These calculated values have been blurred a little, so none is exact

formula & case & method & remark & result \\
\hline
zinc-blende ZnSe & migration of the Ru interstitial, charge state +2 & approximate HSE06 & The program warned of excitonic_instability at the lowest form or on the highest hop, so an electronic state may not be the lowest; At the highest saddle the closed shell isn't the lowest electronic state; If the spin changes on the way, to 2 unpaired electrons, the barrier in r2SCAN in the smaller cell could be as low as 1.50 eV; If the spin changes on the way, to 4 unpaired electrons, the barrier in r2SCAN could be as low as 1.34 eV & migration barrier (in all three dimensions) 2.52 eV \\
4H-SiC & Si-H pair (Si(C)–H(i)) & approximate HSE06 & - & transition level above valence band (+1/-1) 1.87 eV \\